cubic Cd1 Pt1 [#198], (520) surface plane; ML-RPBE; RPBE adsorption energy of OH: 0.5 eV
SrGeSbF [P4/nmm], neutral Sr vacancy, Sr-rich; ML-r2SCAN; formation enthalpy: 4.7 eV
HfSiS–1L GaSe interface; ML-r²SCAN+rVV10 with HSE06 band edges (remark: this method failed a lab check); Schottky barrier Φn: 1.4 eV
ZnGa3Ge4Se12 [P1]; ML-HSE06; estimated bandgap: 0.4 eV